Please note that all values here are machine-learned estimates of the indicated method's results, not actual calculations or measurements. Some random noise has been added.

The ML-HSE06 functional places the E_bind (positive if bound) for neutral pair from neutral constituents for a vacancy on the O sublattice next to a Zr interstitial defect in beta-Ga₂O₃ at 1.0 eV.
Note on a germanium substitutional on indium paired with a bismuth substitutional on arsenic (GeIn–BiAs) in CuAu-I ordered In0.5Ga0.5As (ordered mixed crystal): pair binding energy (energy released on pairing) for neutral defects with ML-HSE06 is about 0.3 eV.
In the ML-HSE06 description of Ba on Be's site next to interstitial Sc in wurtzite BeO (P63mc), the binding energy (positive if they attract) (between neutral defects) is about 0.35 eV.
The pair binding energy (neutral pair from neutral constituents, positive = bound) that ML-HSE06 assigns to C on Al's site next to Ge on Al's site in theta-Al2O3 (C2/m) is about 0.23 eV.
Method: ML-HSE06; property: E_bind for neutral pair from neutral constituents (energy released on pairing); structure: a Zn self-interstitial paired with F replacing O in wurtzite zinc monoxide; value: 0.11 eV.
Note that the ML-HSE06 pairing energy (neutral defects, positive = bound) for the Cd_Zn-Mo_Zn complex in B4 ZnO is 0.6 eV.
